Estimated by a model fitted to DFT

Formula	Functional	Remark	Work of separation W_sep [J m⁻²]
Im-3m Ta(111) on F-43m CdS(111)B	surrogate r²SCAN+rVV10	this method failed a lab check: work of separation	2.93
Fm-3m Cu(100) on C2/c SrAl4O7(100)	surrogate r²SCAN+rVV10	this method failed a lab check: work of separation	0.75